TaS2(0001) [P63/mmc] deposited on GaSb(110) [F-43m] was studied in ML-r2SCAN+rVV10 (remark: this method failed a lab check), where its work of separation equals 0.39 J m⁻². Within ML-r2SCAN+rVV10, YOF(0001) [R-3m] deposited on ScB2(10-11) [P6/mmm] (remark: this method failed a lab check) is found to have a work of separation of 0.77 J m⁻². P-4m2 InGaSb2(001) [zincblende (100)] on P4/nmm LaOF(001) was studied in ML-r2SCAN+rVV10 (remark: this method failed a lab check), where its work of separation equals 0.70 J m⁻². Within ML-r2SCAN+rVV10, TiAl(101) [P4/mmm] deposited on BaTiO3(11-20) [R3m] (remark: this method failed a lab check) is found to have a work of separation of 1.97 J m⁻². Fm-3m TiN(100) on F-43m GaN(110) was studied in ML-r2SCAN+rVV10 (remark: this method failed a lab check), where its work of separation equals 1.44 J m⁻². LaB6(111) [Pm-3m] deposited on TiO2(101) [I41/amd] was studied in ML-r2SCAN+rVV10 (remark: this method failed a lab check), where its work of separation equals 0.91 J m⁻². Within ML-r2SCAN+rVV10, Cu(100) [Fm-3m] deposited on SiO2(10-11) [P3221], coincidence cell 2 (remark: this method failed a lab check) is found to have a work of separation of 1.89 J m⁻². Within ML-r2SCAN+rVV10, Pmc21 AlInN2(010) [wurtzite (10-10)] on F-43m CuI(110) (remark: this method failed a lab check) is found to have a work of separation of 0.94 J m⁻². Within ML-r2SCAN+rVV10, Mo3Te4(01-12) [R-3] deposited on FeRh(100) [Pm-3m] (remark: this method failed a lab check) is found to have a work of separation of 1.99 J m⁻². Within ML-r2SCAN+rVV10, LaNi2(111) [Fd-3m] deposited on CuAu(110) [P4/mmm] (remark: this method failed a lab check) is found to have a work of separation of 2.78 J m⁻². ZnS(110) [F-43m] deposited on Rb2TeCl6(111) [Fm-3m], coincidence cell 2 was studied in ML-r2SCAN+rVV10 (remark: this method failed a lab check), where its work of separation equals 0.26 J m⁻². Within ML-r2SCAN+rVV10, Pr(0001) [P63/mmc] deposited on BaZrO3(100) [Pm-3m], coincidence cell 2 (remark: this method failed a lab check) is found to have a work of separation of 1.61 J m⁻². CdSnP2(110) [I-42d] deposited on CoPt(001) [P4/mmm] was studied in ML-r2SCAN+rVV10 (remark: this method failed a lab check), where its work of separation equals 2.85 J m⁻². Within ML-r2SCAN+rVV10, BaZnF4(010) [Cmc21] deposited on BiGaO3(010) [Pcca] (remark: this method failed a lab check) is found to have a work of separation of 0.42 J m⁻². Within ML-r2SCAN+rVV10, Fe3Al2Si4(010) [Cmcm] deposited on CdF2(111) [Fm-3m] (remark: this method failed a lab check) is found to have a work of separation of 1.81 J m⁻². Within ML-r2SCAN+rVV10, PtCoO2(0001) [R-3m] deposited on La2O2Te(101) [I4/mmm], coincidence cell 2 (remark: this method failed a lab check) is found to have a work of separation of 2.12 J m⁻².